Output of a DFT surrogate for real and hypothetical materials.

Task: estimate the ML-DFT-r2SCAN result for ordered MgTe0.5Se0.5 in I-42d.
Answer: r2SCAN high-frequency relative permittivity 4.67

Q: What does ML-r²SCANh give for Cd2Zn2SSe3 in C2?
A: The electronic part of the relative permittivity (εel) is 5.89.

Task: estimate the ML-DFT-r2SCAN result for RbBr3 in Pnma.
Answer: r2SCAN high-frequency relative permittivity 3.50

Q: What does ML-DFT-HSE06 give for Lu3La13O24 in C2?
A: The electronic part of the relative permittivity (εel) is 3.76.